Mg2SiO4(100) (Pnma) on Ca2SnO4(101) (Pbam) / ML-r2SCAN+rVV10 (remark: this method failed a lab check) / ideal work of separation (W_sep) 1.73 J m⁻²
Rh2P(111) (Fm-3m) on HfGeTe4(010) (Cmc21) / ML-r2SCAN+rVV10 (remark: this method failed a lab check) / ideal work of separation (W_sep) 1.04 J m⁻²